# ML estimates for real and hypothetical materials (not simulated directly)

Si0.3125Ge0.6875/Ge on GaAs(110) by ML-HSE06 + SOC (remark: this method failed a lab check) → hole barrier from the first layer into the second -0.21 eV
melt-quenched amorphous (TiO2)0.653(SiO2)0.295(Y2O3)0.053 by ML-HSE06 (remark: a learned potential made the glass) → predicted gap with tail states 4.20 eV
BiAl0.5Sc0.5O3/PbHfO3 on GdScO3(001) by an ML model of a dielectric-dependent hybrid + SOC (remark: this method failed a lab check) → electron barrier from the first layer into the second 0.09 eV
RbCu3BiTe4 (rubidium copper bismuth telluride) (space group C2/m) by ML-r2SCAN → hole mass 0.77 m_e
CrMn2SiC (space group Cmcm) by ML-r2SCAN → bulk modulus 145 GPa
Pd5B2(100) (C2/c) on top of SrAgP(11-20) (P63/mmc) by ML-r2SCAN+rVV10 with HSE06 band edges (remark: this method failed a lab check) → electron barrier 0.77 eV
Sr3Co2Ge7 (strontium cobalt germanide) (space group P1), (1-11) face by ML-r2SCAN → work function 3.54 eV
Ac4Bi2O (space group I4/mmm), (101) surface by ML-r2SCAN → surface energy 0.63 J/m²
Sc2BiSb (space group Pmmm), (112) surface by ML-r2SCAN+rVV10 → work function 4.20 eV
amorphous Si83Mg17 oxynitride with 8% N by ML-HSE06 (remark: a learned potential made the glass) → predicted gap with tail states 5.03 eV
amorphous Hf43Al39Si10Zr8 oxynitride with 20% N by ML-r2SCAN with HSE06's shift (remark: a learned potential made the glass; this method failed a lab check) → predicted Tauc gap 4.25 eV
melt-quenched amorphous (SnO2)0.67(HfO2)0.27(ZnO)0.06 by ML-r2SCAN+rVV10 (remark: a learned potential made the glass) → Young's modulus 132 GPa
melt-quenched amorphous Ga4Ge19Se77 (at.%) by an ML model of a learned potential → density 4.02 g/cm³
LaSe(100) (Fm-3m)/ZnSnF6(01-12) (R-3) interface by ML-r2SCAN+rVV10 (remark: this method failed a lab check) → work of separation 2.26 J/m²
La2BeW7O18 (lanthanum beryllium tungsten oxide) (space group Pmmn) by ML-r2SCAN (remark: without LO-TO splitting) → highest zone-center phonon frequency 890 cm⁻¹
SrGe on GaN(0001) by ML-r2SCAN with HSE06 band edges (remark: this method failed a lab check) → electron barrier 0.41 eV
HfRu2Pt intermetallic (space group P4/mmm) by ML-HSE06 → predicted band gap 0.00 eV
Zr2W3N6 (zirconium tungsten nitride) (space group P63/mcm) by ML-r2SCAN, quasi-harmonic to first order → mean linear thermal expansion at 300 K by r2SCAN 4.8 10⁻⁶/K
La8PtGe5 (space group I-4) by ML-r2SCAN → bulk modulus 54 GPa
amorphous Al0.6Si0.4O1.7 gate dielectric on GaP by ML-r2SCAN with hybrid band edges (remark: a learned potential made the glass; this method failed a lab check) → electron barrier 2.56 eV
C20H10F2Mo2O2 (space group P-1) by ML-r2SCAN+rVV10 → mean electron effective mass 6.1 electron masses
BiInSe3 (bismuth indium selenide) (space group Ama2) by ML-r2SCAN+rVV10 → mean electron effective mass 0.29 electron masses
crystalline Ir3Os on amorphous SiO2 by ML-r2SCAN (remark: a learned potential made the glass) → unrelaxed work of separation 0.54 J/m²
NbTi3 intermetallic (space group P63/mmc) by ML-r2SCAN → bulk modulus 127 GPa
Ta(110) on a Ni2B(101) substrate by ML-r2SCAN+rVV10 (remark: this method failed a lab check) → work of separation 5.20 J/m²
HfIr3(110) (Pm-3m) on top of CdP2(010) (Pna21) by ML-r2SCAN+rVV10 with HSE06 band edges (remark: this method failed a lab check) → electron barrier 1.16 eV
Zn2MgTe2Se (space group Cmc21) by ML-r2SCAN+rVV10 → predicted band gap 2.26 eV
PbBr2(001) (Pnma) with an AlWO4(20-1) (C2/m) overlayer by ML-r2SCAN+rVV10 with HSE06 band edges → valence offset (film less substrate) -0.38 eV
β-Al1.25Ga0.75O3/β-Al0.75In0.5Ga0.75O3 heterojunction, (−201) orientation, at the in-plane lattice constant of β-Ga2O3 by an ML model of a dielectric-dependent hybrid + SOC (remark: this method failed a lab check) → hole barrier from the first layer into the second -0.57 eV
Ni (nickel), S as a dilute alloying solute by ML-r2SCAN → heat of solution from its element 0.42 eV
Cs2CuTaSe4 (cesium copper tantalum selenide) (space group P2/c), Se-on-Cs antisite defect (Se_{Cs}) by ML-HSE06 (remark: further charges may be stable) → transition level above valence band (+1/0) 0.64 eV
CdZnS2 (cadmium zinc sulfide) (space group P-4m2), Sb replacing S (Sb_{S}) by an ML model of the study of a defect (r2SCAN, against HSE06's band edges, with one trapped carrier's self-interaction removed) (remark: further charges may be stable) → defect's formation energy in mid-gap, under the growth that favours it 1.59 eV